Machine-learned estimates follow: all values approximate what the named method would give, and none is a calculation or measurement. Some random noise has been added.

Estimated HSE06 hybrid DFT predicts the pair binding energy for neutral pair from neutral constituents (energy released on pairing) for a complex of the Ta interstitial and the Pd interstitial in zinc blende Si₀.₅Ge₀.₅ (an ordered alloy) to be 0.8 eV.
Our estimated HSE06 hybrid DFT estimate of the binding energy of the complex (> 0 is attractive) for neutral defects for the Zn-B pair (Zn_i–B_i) in diamond cubic silicon (Fd-3m) is 1.5 eV.
Modelling a complex of germanium-site fluorine and germanium-site yttrium (FGe–YGe) in zinc-blende Si0.5Ge0.5 (F-43m, an ordered alloy) with estimated HSE06 hybrid DFT, one finds that the binding energy (positive if they attract) (between neutral defects) is 3.1 eV.
Modelling Cu on Si's site next to Ge on Si's site in diamond cubic Si (Fd-3m) with estimated HSE06 hybrid DFT, one finds that the binding energy for neutral pair from neutral constituents (positive if bound) is about 0.3 eV.
